Properties predicted by machine learning for materials that may not exist (not calculations):

With ML-r²SCAN, we obtain for tetragonal YPt3Sn (P4mm, #99) an average elastic wave velocity v_m of 2.02 km s⁻¹.
With ML-r²SCAN, we obtain for orthorhombic Ba2NiSn3 (Fmmm, #69) an average elastic wave velocity v_m of 2.24 km s⁻¹.
With ML-r²SCAN, we obtain for Pd4AgGa5 (P4/mmm) an average elastic wave velocity v_m of 1.86 km s⁻¹.
With ML-r²SCAN, we obtain for orthorhombic Hf2Ta2C2AsP (Pmc21, #26) an average elastic wave velocity v_m of 3.77 km s⁻¹.
With ML-r²SCAN, we obtain for orthorhombic Ba2Zn10Ag5Pd (Pmmm, #47) an average elastic wave velocity v_m of 1.87 km s⁻¹.
With ML-r²SCAN, we obtain for tetragonal BaPd4Ga4 (I4/m, #87) an average elastic wave velocity v_m of 1.93 km s⁻¹.
With ML-r²SCAN, we obtain for rhombohedral MgGe4Mo3Ir8 (R-3m, #166) an average elastic wave velocity v_m of 2.96 km s⁻¹.
With ML-r2SCAN+U, we obtain for orthorhombic CaCrB3S7 (Cmme, #67) an average elastic wave velocity v_m of 4.35 km s⁻¹.